ML-r2SCAN+rVV10 with HSE06 band edges predicts that the Hf(0001)/scheelite-structured CaMoO4(112) interface has a barrier height ΦBn of 0.55 eV. ML-r2SCAN gives a dilute Al solute in Ru (P63/mmc) an impurity solution energy relative to its pure element of -0.64 eV.